Machine-learning estimates, not calculations

## ZnTe (space group F-43m), Fe migration by the vacancy mechanism, zinc-blende, on Zn's site, paired with a vacancy of Zn, charge -2
ML-r2SCAN results
migration barrier: 1.26 eV

## 4H-SiC, vacancy-mediated N_Si (V_Si partner), q = 0
estimated r2SCAN results
activation energy for migration: 5.97 eV